Estimated by a model fitted to DFT

cubic SrHg(111)/hexagonal Pd2Ge(11-21) by estimated r2SCAN+rVV10 → work of separation 1.91 J/m²